Ag1 Sn1 Ti2 (P4/mmm) by ML-r2SCAN meta-GGA => longitudinal speed of sound 5.09 km s⁻¹
Rb4 Sn2 Te7 (C2/c) by ML-r2SCAN meta-GGA => bandgap (r2SCAN, SOC not included) 1.35 eV